BeRb2Te2 (Ibam)
functional: ML-HSE06
estimated band gap: 3.2 eV

CaMg4Se6Zn (P-1), Cu incorporated on the Mg sublattice (CuMg)
functional: ML-r²SCAN with HSE06 band edges
remark: further charges may be stable
ε(0/-) − E_v: 1.2 eV

Ga8MgPt6 (R-3)
functional: ML-r2SCAN
estimated band gap: 0.0 eV

Na on c-BN(001)
functional: ML-r²SCAN with HSE06 band edges
remark: this method failed a lab check
electron Schottky barrier: 2.6 eV

amorphous Si82Zr18 oxynitride with 39% N
functional: ML-r2SCAN
remark: a learned potential made the glass
total dielectric constant (electronic + ionic): 8

a-(SiO2)0.749(TiO2)0.226(Sc2O3)0.026
functional: ML-HSE06
remark: a learned potential made the glass
estimated bandgap energy with band tails included: 4.8 eV

SrScCdCuTe3S (P2)
functional: ML-r2SCAN
incompressibility: 43 GPa

Ba2Si3O8 (dibarium trisilicate) (P2_1), Fe incorporated on the O sublattice (FeO), defect formation energy minimized over growth conditions
functional: ML-r²SCAN with HSE06 band edges
remark: further charges may be stable
ΔH_f (E_F = E_VBM + E_g/2): 2.8 eV

crystalline ReW on amorphous HfSiO4 with 2 O/nm² between them
functional: ML-r2SCAN
remark: a learned potential made the glass; this method failed a lab check
effective work function: 4.7 eV

CuAl (001)/cubic CdS (110) stack
functional: ML-r²SCAN+rVV10 with HSE06 band edges
remark: this method failed a lab check
electron Schottky barrier: 0.2 eV

Mg4O8Sr (P-1)
functional: ML-r²SCAN+U
G: 48 GPa

MgS (P63mc), Mg on S's site
functional: ML-HSE06
remark: further charges may be stable
ε(0/-) − E_v: 4.2 eV

Cr5CoSi2 (P-4m2)
functional: ML-r2SCAN
incompressibility: 169 GPa

Hg0.375Zn0.625S0.625Se0.375/AlAs0.3125P0.6875 interface (substrate: GaAs0.9375Sb0.0625(001))
functional: ML-HSE06+SOC
remark: this method failed a lab check
VBM of Hg0.375Zn0.625S0.625Se0.375 relative to AlAs0.3125P0.6875: -0.2 eV

Nb3B2 (R-3m)
functional: ML-PBEsol+SOC
intrinsic resistivity at 300 K: 10 μΩ·cm

a-Si0.83Nb0.17O0.379N1.137
functional: ML-r²SCAN+rVV10
remark: a learned potential made the glass
Young's modulus E: 187 GPa